These calculated values have been blurred a little, so none is exact.

Result for ZrSiS (001) deposited on TiAlN2 (001) [rock salt (100)], approximate r²SCAN+rVV10 level, work of separation W_sep: about 1.34 J m⁻².
Approximate r²SCAN+rVV10 puts the work of separation W_sep for the CuPd (110)/YF3 (010) interface (remark: this method failed a lab check: a work of adhesion's change between two substrates) at 0.0 J m⁻².
For a system consisting of LaSeF (10-10) deposited on Li3N (10-10), the approximate r²SCAN+rVV10 work of separation W_sep is about 1.3 J m⁻².
Modelling W(110) on C-ended W2C(110) (ζ-Fe2N structure) with approximate r²SCAN+rVV10, one finds that the work of separation W_sep is 4.03 J m⁻².
In this work, the work of separation W_sep for Fd-3m Bi2Ir2O7(100) on I-42m NiSi3P4(100) (remark: this method failed a lab check: work of separation) at the approximate r²SCAN+rVV10 level is 1.93 J m⁻².
Question: For PrMg (100) deposited on SrO2 (001) (remark: this method failed a lab check: work of separation), what is the work of separation W_sep in approximate r²SCAN+rVV10? Answer: 8.4 J m⁻².
The work of separation W_sep that approximate r²SCAN+rVV10 assigns to BaTe2 (112) deposited on rhombohedral BaTiO3 (11-20) is 1.4 J m⁻².
Within the approximate r²SCAN+rVV10 approximation, the work of separation W_sep for the La (111)/B-terminated TiB2 (0001) interface takes the value 3.89 J m⁻².
The predicted work of separation W_sep for Ti2C (100) deposited on HfIr3 (100), using approximate r²SCAN+rVV10, is 5.0 J m⁻².
Turning to FeNi (101) deposited on Al5C3N (0001) (remark: this method failed a lab check: work of separation), the approximate r²SCAN+rVV10 work of separation W_sep amounts to about 1.50 J m⁻².
Q: What is the approximate r²SCAN+rVV10 work of separation W_sep for LaMg3 (111) deposited on NiAl (111)? A: about 3.12 J m⁻².
For La2Sn2O7 (100) deposited on t-ZrO2 (001), we find the approximate r²SCAN+rVV10 work of separation W_sep to be 1.3 J m⁻².
If you need the work of separation W_sep for BaPd (010) deposited on body-centered cubic W (110), approximate r²SCAN+rVV10 gives 1.75 J m⁻².
According to approximate r²SCAN+rVV10, the work of separation W_sep for ThOS (001) deposited on PrOI (001) equals about 0.89 J m⁻².
Density functional theory with approximate r²SCAN+rVV10 puts the work of separation W_sep for SrO (100) deposited on AlAs (100) at about 1.1 J m⁻².
The short answer is that the approximate r²SCAN+rVV10 work of separation W_sep for La10Si8O3 (10-10) deposited on ScPd3 (111) is about 2.5 J m⁻².
When A15 W (110) deposited on As2Se3 (010) (remark: this method failed a lab check: work of separation) is treated with approximate r²SCAN+rVV10, the work of separation W_sep is about 3.30 J m⁻².
In approximate r²SCAN+rVV10, the work of separation W_sep associated with TaC (100) deposited on trigonal Si3N4 (10-10) (remark: this method failed a lab check: work of separation) is about 2.21 J m⁻².
